ML-r²SCAN+rVV10 predicts that Ge1 In3 Li1 Te6 (Fmmm) (T/K = 300) has a κ_lat without phonon-isotope scattering of 0.65 W m-1 K-1.
ML-r²SCAN predicts that Al2 N4 W1 (R-3) has an average lattice thermal conductivity κ_L at room temperature without isotope scattering (Boltzmann transport equation, r2SCAN) of 31.5 W m-1 K-1.
ML-r²SCAN gives HgAl2SiSb4 (I-42m) (temperature: 300) an average lattice thermal conductivity κ_L at room temperature without isotope scattering (Boltzmann transport equation, r2SCAN) of 5.4 W m-1 K-1.
ML-r²SCAN gives Cu2 O3 Ti1 (Cmc21) (T/K = 300) a κ_lat without phonon-isotope scattering of 1.91 W m-1 K-1.